Q: What does ML-r²SCAN give for HfO2 with a crystalline RuN overlayer, with 7 O/nm² at the interface (remark: a learned potential made the glass; this method failed a lab check)?
A: The effective metal work function is 5.63 eV.

Task: estimate the ML-r²SCAN result for Al2O3 with a TiV overlayer (remark: a learned potential made the glass; this method failed a lab check).
Answer: effective metal work function 3.71 eV

Task: estimate the ML-r²SCAN result for SiO2 with a Ni3Ta overlayer (remark: a learned potential made the glass; this method failed a lab check).
Answer: effective metal work function 4.27 eV

Q: What does ML-r²SCAN give for IrZn on amorphous HfO2 (remark: a learned potential made the glass; this method failed a lab check)?
A: The effective metal work function is 4.02 eV.

Task: estimate the ML-r²SCAN result for HfO2 with a crystalline Sc3Hf overlayer (remark: a learned potential made the glass; this method failed a lab check).
Answer: effective metal work function 3.44 eV

Task: estimate the ML-r²SCAN result for ZrO2 with a crystalline Ir3W overlayer (remark: a learned potential made the glass; this method failed a lab check).
Answer: effective metal work function 4.66 eV

Task: estimate the ML-r²SCAN result for Ir3Ru on amorphous HfO2 (remark: a learned potential made the glass; this method failed a lab check).
Answer: effective metal work function 4.66 eV

Q: What does ML-r²SCAN give for HfO2 with a largely disordered AlHf overlayer (remark: a learned potential made the glass; this method failed a lab check)?
A: The effective metal work function is 3.60 eV.

Q: What does ML-r²SCAN give for Fe3W on amorphous Al2O3 (remark: a learned potential made the glass; this method failed a lab check)?
A: The effective metal work function is 4.31 eV.

Q: What does ML-r²SCAN give for HfO2 with a largely disordered Cu3Zr overlayer, with 4.5 O/nm² at the interface (remark: a learned potential made the glass; this method failed a lab check)?
A: The effective metal work function is 4.00 eV.

Q: What does ML-r²SCAN give for Al2O3 with an Y overlayer (remark: a learned potential made the glass; this method failed a lab check)?
A: The effective metal work function is 3.43 eV.

Q: What does ML-r²SCAN give for SiO2 with a Si3Ru overlayer (remark: a learned potential made the glass; this method failed a lab check)?
A: The effective metal work function is 4.27 eV.

Task: estimate the ML-r²SCAN result for ZrO2 with a Pt3Sb overlayer (remark: a learned potential made the glass; this method failed a lab check).
Answer: effective metal work function 4.85 eV

Task: estimate the ML-r²SCAN result for Al2O3 with a Be3Ti overlayer (remark: a learned potential made the glass; this method failed a lab check).
Answer: effective metal work function 3.76 eV

Q: What does ML-r²SCAN give for Al2O3 with a crystalline W3Ir overlayer (remark: a learned potential made the glass; this method failed a lab check)?
A: The effective metal work function is 4.62 eV.

Task: estimate the ML-r²SCAN result for HfO2 with a crystalline Nb3YC4 overlayer (remark: a learned potential made the glass; this method failed a lab check).
Answer: effective metal work function 3.93 eV

Task: estimate the ML-r²SCAN result for TiNb on amorphous HfO2 (remark: a learned potential made the glass; this method failed a lab check).
Answer: effective metal work function 3.65 eV

Q: What does ML-r²SCAN give for SiO2 with a Pb3Cr overlayer (remark: a learned potential made the glass; this method failed a lab check)?
A: The effective metal work function is 3.95 eV.

Q: What does ML-r²SCAN give for Al2O3 with a Ru3Tl overlayer, with 4.5 O/nm² at the interface (remark: a learned potential made the glass; this method failed a lab check)?
A: The effective metal work function is 5.18 eV.

Q: What does ML-r²SCAN give for Al2O3 with a Re3Ir overlayer (remark: a learned potential made the glass; this method failed a lab check)?
A: The effective metal work function is 4.50 eV.

Q: What does ML-r²SCAN give for PdW on amorphous SiO2 (remark: a learned potential made the glass; this method failed a lab check)?
A: The effective metal work function is 4.41 eV.

Q: What does ML-r²SCAN give for Pd3Ni on amorphous Al2O3 (remark: a learned potential made the glass; this method failed a lab check)?
A: The effective metal work function is 4.95 eV.

Task: estimate the ML-r²SCAN result for HfO2 with a Mn3Sn overlayer (remark: a learned potential made the glass; this method failed a lab check).
Answer: effective metal work function 4.21 eV

Q: What does ML-r²SCAN give for MgSc on amorphous Al2O3 with 4.5 O/nm² between them (remark: a learned potential made the glass; this method failed a lab check)?
A: The effective metal work function is 3.26 eV.

Q: What does ML-r²SCAN give for HfSiO4 with an AlRh overlayer (remark: a learned potential made the glass; this method failed a lab check)?
A: The effective metal work function is 4.37 eV.

Task: estimate the ML-r²SCAN result for ZrO2 with a Pt3Nb overlayer, with 4.5 O/nm² at the interface (remark: a learned potential made the glass; this method failed a lab check).
Answer: effective metal work function 5.00 eV

Task: estimate the ML-r²SCAN result for HfO2 with a crystalline PdAlC2 overlayer (remark: a learned potential made the glass; this method failed a lab check).
Answer: effective metal work function 3.86 eV

Task: estimate the ML-r²SCAN result for ZrO2 with a crystalline Zr3ScC4 overlayer (remark: a learned potential made the glass; this method failed a lab check).
Answer: effective metal work function 3.63 eV

Task: estimate the ML-r²SCAN result for HfSiO4 with a largely disordered CuNb overlayer (remark: a learned potential made the glass; this method failed a lab check).
Answer: effective metal work function 4.10 eV

Task: estimate the ML-r²SCAN result for Al2O3 with a crystalline BiN overlayer (remark: a learned potential made the glass; this method failed a lab check).
Answer: effective metal work function 4.11 eV

Q: What does ML-r²SCAN give for Al2O3 with a LuTc overlayer (remark: a learned potential made the glass; this method failed a lab check)?
A: The effective metal work function is 3.45 eV.

Task: estimate the ML-r²SCAN result for HfSiO4 with a Tc3Ni overlayer, with 2 O/nm² at the interface (remark: a learned potential made the glass; this method failed a lab check).
Answer: effective metal work function 4.71 eV